Predictions of a model fitted to DFT for real and hypothetical materials (not first-principles results):

We ran ML-r2SCAN+rVV10 on a neutral Se vacancy in PdTe2Se (space group P-1) and found that its change in net spin moment caused by a single vacancy is 0.00 μ_B.
When the (001) surface of Tb2Y3HfNiW2N11 (space group C2) (from the bulk band edges) is calculated with ML-hybrid DFT (HSE06) (remark: 4f levels left out), the E_vac − E_CBM is 2.8 eV.